Rough figures, taken from calculations and perturbed at random

wurtzite AlN (P63mc), H interstitial and B occupying one Al site on neighbouring sites by approximate HSE06 -> CBM-referenced depth of ε(+1/-1) 1.27 eV
bixbyite Y2O3, Ge on Y's site next to interstitial O by approximate HSE06 -> E_C − ε(+2/+1) 4.72 eV
α-quartz SiO2, V_O-V_O pair by approximate HSE06 -> distance of the 0/-1 level below the conduction band 0.41 eV
HfZrO4 (Pc), one W atom in place of a host Hf atom and the F_O substitutional defect on neighbouring sites, an ordered alloy by approximate HSE06 -> +1/0 thermodynamic level below the CBM 0.85 eV
polar orthorhombic HfO2 (Pca21), Y atom occupying a Hf site by approximate HSE06 -> transition level below conduction band (0/-1) 5.35 eV
monoclinic Ga2O3, complex of Mg on the Ga sublattice and a vacancy on the Ga sublattice at nearest-neighbour separation by approximate HSE06 (remark: Mg_Ga–v_Ga(+2) can rearrange into a lower defect; the host may rearrange around Mg_Ga–v_Ga(+2); Mg_Ga–v_Ga(+1) can rearrange into a lower defect; the host may rearrange around Mg_Ga–v_Ga(+1); Mg_Ga–v_Ga can rearrange into a lower defect) -> depth of the +2/+1 level below the CBM 3.87 eV
4H-SiC (P63mc), C substituting for Si immediately neighbouring substitutional O on the C site by approximate HSE06 -> ε(+2/+1) measured down from the conduction band edge 1.53 eV
α-GaN, N monovacancy adjacent to Si occupying one Ga site by approximate HSE06 -> distance of the +2/+1 level below the conduction band 0.95 eV